Machine-learning estimates for possibly hypothetical materials (not calculations):

ML-r2SCAN+rVV10 gives P-6m2 WC(11-20) on a P63mc CdSe(10-10) substrate (remark: this method failed a lab check) a work of separation of 1.68 J/m². ML-r2SCAN+rVV10 predicts that I-42d CuGaTe2(110) on a Fm-3m KBr(110) substrate, fit 3 (remark: this method failed a lab check) has a work of separation of 0.29 J/m². ML-r2SCAN+rVV10 gives I4/mmm Mn2Au(110) on a R-3m RbTbSe2(10-14) substrate (remark: this method failed a lab check) a work of separation of 0.92 J/m². ML-r2SCAN+rVV10 predicts that Pbcn Rh2O3(100) on a Cmcm Ta3N5(110) substrate (remark: this method failed a lab check) has a work of separation of 2.27 J/m². ML-r2SCAN+rVV10 predicts that P-31m PbSb2O6(10-11) on a P4/nmm PrOI(001) substrate (remark: this method failed a lab check) has a work of separation of 0.26 J/m². ML-r2SCAN+rVV10 gives Fd-3m Ge(111) on a Pm-3m TbHg(111) substrate (remark: this method failed a lab check) a work of separation of 2.46 J/m². ML-r2SCAN+rVV10 gives P4/nmm LaOF(100) on I4/mmm SrO2(001) (remark: this method failed a lab check) a work of separation of 0.65 J/m². ML-r2SCAN+rVV10 gives Fm-3m YH2(111) on a Fm-3m Ir(111) substrate (remark: this method failed a lab check) a work of separation of 3.48 J/m². ML-r2SCAN+rVV10 predicts that P4/mmm MnPd(001) on a Fm-3m CaF2(110) substrate (remark: this method failed a lab check) has a work of separation of 0.70 J/m². ML-r2SCAN+rVV10 predicts that C2/c Y2GeO5(10-1) on a Pm-3m PdCu3(111) substrate (remark: this method failed a lab check) has a work of separation of 1.24 J/m². ML-r2SCAN+rVV10 gives P21/m Ir4Si5(100) on I4/mmm Pt2Si(112) (remark: this method failed a lab check) a work of separation of 3.08 J/m². ML-r2SCAN+rVV10 predicts that P4/mmm TiAl(101) on a F-43m ZnSe(110) substrate (remark: this method failed a lab check) has a work of separation of 1.45 J/m². ML-r2SCAN+rVV10 gives P4/nmm LaOF(100) on a P-6m2 MoN(10-12) substrate, fit 4 (remark: this method failed a lab check) a work of separation of 1.76 J/m². ML-r2SCAN+rVV10 gives P6/mmm LaZn5(10-10) on a Fm-3m LiCl(100) substrate (remark: this method failed a lab check) a work of separation of 0.45 J/m². ML-r2SCAN+rVV10 gives I-4 ZnGa2Se4(100) on an I4/mmm Bi2O2Se(103) substrate (remark: this method failed a lab check) a work of separation of 0.30 J/m². ML-r2SCAN+rVV10 gives Pm-3m VTc(100) on a Fd-3m C(100) substrate, fit 4 (remark: this method failed a lab check) a work of separation of 5.75 J/m². ML-r2SCAN+rVV10 gives R-3 In6WO12(0001) on a R-3m B(10-11) substrate (remark: this method failed a lab check) a work of separation of 2.91 J/m². ML-r2SCAN+rVV10 gives Fm-3m TbN(100) on a F-43m InP(100) substrate (remark: this method failed a lab check) a work of separation of 1.15 J/m². ML-r2SCAN+rVV10 gives P4/nmm PrOI(001) on a P63/mmc MoTe2(0001) substrate (remark: this method failed a lab check) a work of separation of 0.23 J/m². ML-r2SCAN+rVV10 gives Fddd TiGe2(010) on P42/mnm Ti2N(110), fit 3 (remark: this method failed a lab check) a work of separation of 3.65 J/m². ML-r2SCAN+rVV10 gives Fm-3m NaH(100) on a P63/mmc BN(0001) substrate, fit 2 (remark: this method failed a lab check) a work of separation of 0.27 J/m². ML-r2SCAN+rVV10 predicts that I4/mcm CuAl2(211) on a Pnma Ca3AsN(100) substrate (remark: this method failed a lab check) has a work of separation of 1.57 J/m². ML-r2SCAN+rVV10 predicts that P4/mbm KAlF4(001) on a Fd-3m C(100) substrate (remark: this method failed a lab check) has a work of separation of 0.20 J/m². ML-r2SCAN+rVV10 predicts that P-3m1 NiTe2(0001) on a P212121 BaSiO3(001) substrate (remark: this method failed a lab check) has a work of separation of 0.31 J/m².